At the ML-r2SCAN+rVV10 level, SrCa35Te28As9 in P4/nmm shows a free-carrier plasma frequency of 1.37 eV.
According to ML-r2SCAN, CaLaRhPt in Amm2, no. 38 has a free-carrier plasma frequency of 1.66 eV.
According to ML-r2SCAN, Sc4Ti2Nb4Co5Ir5 in P-4m2 has a free-carrier plasma frequency of 2.93 eV.
At the ML-r2SCAN level, Ca6Ge5Ga in Cmmm, no. 65 shows a free-carrier plasma frequency of 4.43 eV.
At the ML-r2SCAN level, BaCu3Ge2 in I222, no. 23 shows a free-carrier plasma frequency of 3.86 eV.
At the ML-r2SCAN+rVV10 level, NiPd2Sb6 in P-31m shows a free-carrier plasma frequency of 3.84 eV.
At the ML-r2SCAN+rVV10, from the Fermi surface level, Cs6Y2Pd in P-3m1, no. 164 shows a direction-averaged plasma frequency of 1.84 eV.
According to ML-r2SCAN, NbGa7 in P-6m2, no. 187 has a free-carrier plasma frequency of 4.95 eV.
According to ML-r2SCAN, Ca3La14In2Rh4 in C2/m, no. 12 has a free-carrier plasma frequency of 1.63 eV.
According to ML-r2SCAN, Ga3NiSn4Ir4 in P-42m, no. 111 has a free-carrier plasma frequency of 4.61 eV.
According to ML-r2SCAN, CaRhBe in P4/nmm has a free-carrier plasma frequency of 4.00 eV.
According to ML-r2SCAN, Sc5Mg4Zr in P4/mmm, no. 123 has a free-carrier plasma frequency of 2.91 eV.
According to ML-r2SCAN, WCuSi2 in C2/m, no. 12 has a free-carrier plasma frequency of 3.02 eV.
At the ML-r2SCAN+rVV10, from the Fermi surface level, La3Co2S in Imma, no. 74 shows a direction-averaged plasma frequency of 1.98 eV.
According to ML-r2SCAN, ordered Ga0.9Al0.1 in Pmmm, no. 47 has a free-carrier plasma frequency of 9.90 eV.
According to ML-r2SCAN, Mn3CSe3 in P21/m has a free-carrier plasma frequency of 1.74 eV.